Values estimated by a neural network for real and hypothetical materials (not first-principles results):

crystal & theory & remark & static dielectric constant \\
\hline
Ba₀.₇₁Ta₀.₂₉O₁.₄₃₅ glass & ML-DFT (r2SCAN) & a learned potential made the glass & 15 \\
amorphous Si64Ca25Al11 oxide & ML-DFT (r2SCAN) & a learned potential made the glass & 6.5 \\
N₀.₅₃Si₀.₄₇ glass (mass density 2.775 g cm⁻³) & ML-DFT (r2SCAN) & a learned potential made the glass & 9 \\
Sn₀.₇₁Ge₀.₁₇Zn₀.₁₂O₁.₈₈ glass & ML-DFT (r2SCAN) & a learned potential made the glass & 14 \\
Hf₀.₅₉Nb₀.₂Al₀.₁₃La₀.₀₈O₁.₉₉₅ glass & ML-DFT (r2SCAN) & a learned potential made the glass & 19 \\
amorphous Sb52Zn33Al12Hf3 oxide & ML-DFT (r2SCAN) & a learned potential made the glass & 14 \\
Al₀.₈₂Si₀.₁₈O₁.₅₉ glass & ML-DFT (r2SCAN) & a learned potential made the glass & 8 \\
amorphous Sn58In26Si16 oxide & ML-DFT (r2SCAN) & a learned potential made the glass & 13 \\
amorphous S58La28Ge14 oxide & ML-DFT (r2SCAN) & a learned potential made the glass & 9 \\
amorphous Ge40Se49Te11 & ML-DFT (r2SCAN) & a learned potential made the glass & 15 \\
(Al$_{2}$O$_{3}$)$_{0.325}$(BaO)$_{0.543}$(SiO$_{2}$)$_{0.132}$ glass & ML-DFT (r2SCAN) & a learned potential made the glass & 11 \\
LaAlHfOxNy glass (La:Al:Hf = 45:28:27, O:N = 48:52) & ML-DFT (r2SCAN) & a learned potential made the glass & 22 \\